Estimated by a model fitted to DFT

Within ML-estimated r2SCAN+rVV10, the hexagonal AuSn(0001)/chalcopyrite AgGaTe2(101) interface (remark: this method failed a lab check: work of separation) is found to have a work of interfacial separation of 1.1 J/m². the orthorhombic KNbO3(010)/cubic Mg2Sn(110) interface was studied in ML-estimated r2SCAN+rVV10, where its work of interfacial separation equals 1.44 J/m². Within ML-estimated r2SCAN+rVV10, the hexagonal WN(10-10)/orthorhombic PbZrO3(001) interface (remark: this method failed a lab check: work of separation) is found to have a work of interfacial separation of 1.87 J/m². Within ML-estimated r2SCAN+rVV10, the rhombohedral RbNdO2(10-14)/cubic PbSe(110) interface is found to have a work of interfacial separation of 0.58 J/m². the tetragonal CaO2(001)/cubic CsF(100) interface was studied in ML-estimated r2SCAN+rVV10, where its work of interfacial separation equals 0.36 J/m². the cubic YPt3(110)/hexagonal Zr5Ge3(10-10) interface was studied in ML-estimated r2SCAN+rVV10, where its work of interfacial separation equals 4.88 J/m². Within ML-estimated r2SCAN+rVV10, the monoclinic MoO2(010)/fcc Ag(100) interface is found to have a work of interfacial separation of 0.87 J/m². the hexagonal ScB2(10-11)/α2-Ti3Al(10-10) interface was studied in ML-estimated r2SCAN+rVV10, where its work of interfacial separation equals 3.68 J/m².